Estimates, from a fitted model

# ML-estimated a lattice parameter [ångströms]; ML-estimated ΔH_f [eV atom⁻¹]; ML-estimated Debye temperature [K]; ML-estimated linear thermal expansion coefficient [10⁻⁶/K]
K2Ge2Pb2O7 (P-3), 6.053 -1.78 250 17
RhLi2KF6 (Fm-3m), 7.37 -2.65 377 28
CaZrCl6 (Fm-3m), 10.03 -2.34 206 15
Cu0.88In0.6112Ga0.2037Ge0.17S2 (I-42d), 5.796 -0.61 295 9
FeSmSO6 (P-3), 7.21 -2.33 430 7.7
Y9Ru8Er26 (P4/mbm), 11.24 -0.28 196 12
Ca4Ag0.948Mg0.95Bi0.05 (F-43m), 10.87 -0.20 231 22
PrAl8Ge0.58Au4.42 (P4/mmm), 6.108 -0.49 300 13
Ca0.3Ce0.7ScSi (I4/mmm), 4.553 -0.72 318 12
EuCu2Si1.09Ge0.91 (I4/mmm), 4.196 -0.49 290 15
GaKTe2 (I-42d), 8.47 -0.81 160 27
MgGa1.9Bi0.1O4 (Fd-3m), 8.81 -2.49 572 6.9
Hf5Si3 (P63/mcm), 7.65 -0.85 348 9
YB2Sb1.9As0.1 (I4/mmm), 4.491 -0.41 322 10
CdGdK (P-62m), 7.78 -0.13 150 25
Zn2CuGaSe4 (F-43m), 5.574 -0.71 270 9
Bi3BTeS9 (P63), 8.90 -0.31 185 14
Ba2PH4F13 (P4122), 7.79 -2.88 254 26
NdKO2 (R-3m), 3.604 -2.93 369 14
P2Ni2Sn (P42/mnm), 4.999 -0.41 362 13
Sm2CCl2 (P-3m1), 3.799 -1.73 237 16
B2DyPd2 (I4/mmm), 4.340 -0.66 304 10
ReRuW (P63/mmc), 3.118 -0.02 395 6.5
Cd2SrSi2 (I4/mmm), 4.439 -0.26 284 17